Estimated by a model fitted to DFT

Within ML-predicted hybrid DFT (HSE06), the vanadium interstitial adjacent to an O vacancy defect in monoclinic hafnium oxide (P2₁/c, No. 14) (remark: shallow levels aren't counted) is found to have an E_CBM - E(+2/+1) of 2.28 eV.

Arsenic at a tungsten site next to nitrogen substituting for sulfur in 2H-WS2 was studied in ML-HSE06, where its binding energy of the pair in charge state -2 equals -0.58 eV.

Within ML-HSE06, C substituting for O next to Mg substituting for Ge in rutile GeO2 is found to have an energy released by the reaction C_O(-1) + Mg_Ge(-2) → C_O–Mg_Ge(-3) of -1.55 eV.

Ta migration by the interstitial mechanism in InGaZnO4 (P2/m) (ordered crystalline, charge +4) was studied in estimated r2SCAN, where its migration barrier equals 1.44 eV.

Within ML-predicted HSE06, Pt on C's site next to interstitial H in diamond is found to have a charge-neutral pair binding energy of 2.04 eV.

F on Si's site next to interstitial F in diamond cubic Si (Fd-3m) was studied in estimated HSE06, where its fixed-charge binding energy for F_Si(+1) + F_i(-1) → F_Si–F_i(0) equals 2.82 eV.

Substitutional Be on the In site in the first coordination shell of Ca occupying one In site in bixbyite In2O3 was studied in estimated HSE06 (remark: shallow levels aren't counted), where its transition level above valence band (+2/+1) equals 0.17 eV.

Within ML-predicted r2SCAN, Ta interstitial carrying total charge +2 in GaAs (zinc-blende) is found to have an activation energy for migration of 1.92 eV.

A Li_Hf substitution paired with an O atom at an interstitial site in Hf0.5Zr0.5O2 in hafnia's polar orthorhombic form, with Hf and Zr in alternate (001) planes was studied in ML-HSE06 (remark: shallow levels aren't counted), where its thermodynamic -3/-5 level above the valence band equals 2.82 eV.

Within surrogate HSE06, a nearest-neighbor pair of a Mn_i interstitial and a Be_i interstitial in 4H-SiC is found to have a binding energy evaluated at the conduction band's bottom of 1.11 eV.

Within ML-estimated r2SCAN, I_Cu–V_Cu pair in Cu (Fm-3m) (fcc) is found to have a diffusion barrier of 0.97 eV.

The P_O-Fe_i pair in α-Al2O3 was studied in estimated HSE06, where its charge-conserving binding energy for P_O(+3) + Fe_i(+3) → P_O–Fe_i(+6) equals -1.71 eV.

Cl occupying one P site immediately neighbouring Ta at a site normally held by In in zinc-blende InP was studied in surrogate HSE06, where its fixed-charge binding energy for Cl_P(0) + Ta_In(0) → Cl_P–Ta_In(0) equals 0.72 eV.

Within estimated HSE06, Cu at an interstitial site next to the O_Si substitutional defect in α-quartz SiO2 (remark: shallow levels aren't counted) is found to have a transition level for +1/0 relative to the VBM of 2.94 eV.

Within estimated HSE06, an interstitial Cr atom and Na substituting for Mo side by side in 2H-MoS2 (P63/mmc) (remark: shallow levels aren't counted) is found to have a transition level above valence band (0/-1) of 0.5 eV.

The Al_B-Re_B complex in h-BN was studied in ML-predicted HSE06, where its energy gain upon Al_B(0) + Re_B(+2) → Al_B–Re_B(+2) equals 0.31 eV.

The interstitial Ru atom carrying total charge +1 in ZnO (wurtzite) was studied in ML-predicted r2SCAN, where its migration enthalpy equals 0.91 eV.

Within estimated HSE06, a complex of a Zn_Al substitution and an extra, interstitial K atom in wurtzite AlN (P63mc) is found to have a binding energy (positive if they attract) (Fermi level at the valence band's top) of 0.22 eV.

Within ML-HSE06, a Si_Cu substitution beside silicon at a copper site in cuprite Cu2O is found to have a binding energy (positive if they attract) (Fermi level at the valence band's top) of -0.37 eV.

Within estimated HSE06, Sb on Zr's site next to a vacancy of O in baddeleyite (ZrO2) is found to have an energy released by the reaction Sb_Zr(-1) + v_O(+1) → Sb_Zr–v_O(0) of 1.26 eV.

Within ML-estimated HSE06, a complex of Ag at a site normally held by Sn and one Co atom in an interstitial position at nearest-neighbour separation in rutile SnO2 (P42/mnm) (remark: shallow levels aren't counted) is found to have a +2/+1 thermodynamic level (from VBM) of 0.18 eV.

Within ML-predicted r2SCAN, Br_Si + V_Si complex in CoSi2 (fluorite-type) is found to have a kinetic barrier to long-range diffusion of 1.95 eV.

The nearest-neighbour pair of a single C atom replacing La and the Si-on-La substitution in hexagonal La2O3 (P-3m1) was studied in surrogate HSE06 (remark: shallow levels aren't counted), where its thermodynamic +2/0 level above the valence band equals 3.9 eV.

The K_Ga substitutional defect adjacent to the Li-on-Ga substitution in wurtzite GaN was studied in ML-estimated HSE06, where its defect-pair binding energy for K_Ga(+1) + Li_Ga(0) → K_Ga–Li_Ga(+1) equals 2.33 eV.

Within surrogate HSE06, one Mn atom in an interstitial position directly beside Y on the Si sublattice in beta-Si3N4 (P63/m) is found to have a binding energy of the pair in charge state +1 of 1.8 eV.

Within estimated HSE06, the nearest-neighbour pair of Te at a site normally held by Ge and a single K interstitial in germanium (remark: shallow levels aren't counted) is found to have an energy of the +3/+1 transition above the valence band top of 0.47 eV.

A N_O substitution next to tin on the gallium site in beta-Ga2O3 was studied in ML-HSE06, where its reaction energy gain for N_O(+1) + Sn_Ga(+1) → N_O–Sn_Ga(+2) equals -0.52 eV.

Within surrogate r2SCAN, Pt migration by the interstitial mechanism in InGaAs2 (P-4m2) (ordered zinc-blende, charge 0) is found to have a migration barrier of 0.53 eV.

Na on the Ga site beside a La_Ga substitution in 3C-GaP was studied in surrogate HSE06, where its binding energy for La_Ga(0) + Na_Ga(-1) → La_Ga–Na_Ga(-1) equals 0.16 eV.

Interstitial Ni atoms, q = +2 in zinc-blende AlAs was studied in estimated r2SCAN, where its migration barrier equals 0.67 eV.

P at a site normally held by O next to one Ti atom in place of a host Y atom in bixbyite Y2O3 was studied in ML-predicted HSE06, where its binding energy evaluated at the conduction band's bottom equals 0.6 eV.

Within ML-predicted HSE06, substitutional Sn on the Ge site and W at a site normally held by Si on neighbouring sites in zinc-blende SiGe (F-43m) (an ordered alloy) is found to have a neutral binding energy of 0.21 eV.